{"formula": "rhombohedral Br1 Mg1 P1 Sr1", "sg": "R3̄m, no. 166", "xc": "ML-r2SCAN+rVV10 shifted to the HSE06 gap", "direct absorption coefficient at 589 nm [per μm]": 0}